A fitted model's guesses for known or invented materials (not simulated directly).

* monoclinic Ca2ScAgS4 (P2/m): ML-DFT-r2SCAN phonon cut-off frequency ν_max 358 1/cm
* tetragonal Li2GaAlTe4 (I-4): ML-r2SCAN+rVV10 phonon cut-off frequency ν_max 363 1/cm